Surrogate-model predictions for materials that may not exist (not first-principles results):

With ML-HSE06, we obtain for AlSn2BF10 (space group Cc, No. 9) an ion-clamped dielectric constant of 2.39.

With ML-r2SCAN+rVV10, we obtain for amorphous Al34Se66 (remark: a learned potential made the glass) a Young's modulus E of 30.6 GPa.